# Predictions of a model fitted to DFT for real and hypothetical materials (not first-principles results)

RbSrIrH6 in F-43m, (100) surface
functional: ML-r2SCAN
ionization energy: 4.58 eV

MoCl2 (molybdenum dichloride) in P6_3/mmc, (0001) facet
functional: ML-r2SCAN+D4
ionization energy: 6.12 eV

NdNbO4 (neodymium orthoniobate) in Pbca, (001) facet
functional: ML-r2SCAN
remark: 4f levels left out
ionization energy: 7.12 eV

KF·2H2O in Pmc21, (010) surface
functional: ML-r2SCAN+rVV10
ionization energy: 6.45 eV